Surrogate-model predictions

Q: What does ML-r2SCAN+rVV10 give for B1 LiF(100) with a full-Heusler Co$_2$FeAl(111) overlayer (remark: this method failed a lab check: work of separation)?
A: The work of separation is 0.33 J m⁻².

Q: What does ML-r2SCAN+rVV10 give for cubic CsF(100) with a tetragonal CsAgO(110) overlayer?
A: The work of separation is 0.23 J m⁻².

Q: What does ML-r2SCAN+rVV10 give for Pm-3m LaMg(111) on R-3m Y2C(0001)?
A: The work of separation is 1.66 J m⁻².

Task: estimate the ML-r2SCAN+rVV10 result for P6422 TaSi2(0001) on I4/m Ta4N5(100).
Answer: work of separation 2.94 J m⁻²

Q: What does ML-r2SCAN+rVV10 give for the interface between Cr(110) and VB(101) (CrB structure) (remark: this method has passed no lab check, and failed one on pairs that react)?
A: The work of separation is 4.41 J m⁻².

Task: estimate the ML-r2SCAN+rVV10 result for monoclinic Ni$_3$Sn$_4$(20-1) with a CdI2-type PdTe$_2$(0001) overlayer.
Answer: work of separation 1.29 J m⁻²

Q: What does ML-r2SCAN+rVV10 give for Fd-3m La2Hf2O7(110) on P-31m BaSb2O6(10-11)?
A: The work of separation is 0.84 J m⁻².

Task: estimate the ML-r2SCAN+rVV10 result for trigonal CaMg$_2$Bi$_2$(0001) with a full-Heusler Co$_2$FeAl(111) overlayer (remark: this method failed a lab check: work of separation).
Answer: work of separation 2.23 J m⁻²

Task: estimate the ML-r2SCAN+rVV10 result for Pbcn BiVO4(010) on R-3c Cr2O3(01-12).
Answer: work of separation 1.75 J m⁻²

Task: estimate the ML-r2SCAN+rVV10 result for cubic Mg$_2$Si(111) with a tetragonal MoSi$_2$(001) overlayer (remark: this method failed a lab check: work of separation).
Answer: work of separation 1.4 J m⁻²

Q: What does ML-r2SCAN+rVV10 give for monoclinic NbTe$_2$(20-1) with a hexagonal Pm(0001) overlayer?
A: The work of separation is 2.24 J m⁻².

Q: What does ML-r2SCAN+rVV10 give for the interface between Ni(111) and B-ended TaB$_2$(0001) (aluminium diboride structure) (remark: this method has passed no lab check, and failed one on pairs that react)?
A: The work of separation is 4.43 J m⁻².

Q: What does ML-r2SCAN+rVV10 give for Cu3Au-type NbIr$_3$(110) with a tetragonal ZrSiS(001) overlayer?
A: The work of separation is 2.4 J m⁻².

Q: What does ML-r2SCAN+rVV10 give for monoclinic TaAs$_2$(10-1) with a D03 Fe$_3$Si(111) overlayer?
A: The work of separation is 2.7 J m⁻².

Task: estimate the ML-r2SCAN+rVV10 result for TiSi$_2$(010) [Cmcm] with a body-centered cubic K(110) overlayer.
Answer: work of separation 1.11 J m⁻²

Task: estimate the ML-r2SCAN+rVV10 result for the interface between Ti(0001) and YAlO$_3$(100) (orthorhombic perovskite structure) (remark: this method failed a lab check: a work of adhesion's change between two substrates).
Answer: work of separation 2.5 J m⁻²

Q: What does ML-r2SCAN+rVV10 give for defect chalcopyrite ZnAl$_2$Se$_4$(001) with a cubic SrPd$_2$(100) overlayer (remark: this method failed a lab check: work of separation)?
A: The work of separation is 2.07 J m⁻².

Q: What does ML-r2SCAN+rVV10 give for C2/m Lu2Si2O7(110) on Fm-3m BaTe(100)?
A: The work of separation is 0.49 J m⁻².

Q: What does ML-r2SCAN+rVV10 give for cotunnite-type BaH$_2$(001) with a hexagonal NbB$_2$(11-20) overlayer (remark: this method failed a lab check: work of separation)?
A: The work of separation is 1.33 J m⁻².

Q: What does ML-r2SCAN+rVV10 give for rhombohedral Ga$_2$O$_3$(10-11) with an orthorhombic WP$_2$(021) overlayer (remark: this method failed a lab check: work of separation)?
A: The work of separation is 1.48 J m⁻².

Task: estimate the ML-r2SCAN+rVV10 result for C2/c LuNbO4(110) on Pca21 ZrO2(210).
Answer: work of separation 1.95 J m⁻²

Q: What does ML-r2SCAN+rVV10 give for tetragonal Hf$_3$Te$_2$(001) with a cubic ScAs(100) overlayer?
A: The work of separation is 0.56 J m⁻².

Task: estimate the ML-r2SCAN+rVV10 result for rhombohedral RbTbSe$_2$(10-14) with a tetragonal TaO$_2$(100) overlayer (remark: this method failed a lab check: work of separation).
Answer: work of separation 0.61 J m⁻²

Q: What does ML-r2SCAN+rVV10 give for cubic SrPd$_2$(111) with a hexagonal Zr$_3$Al$_3$C$_5$(0001) overlayer?
A: The work of separation is 2.58 J m⁻².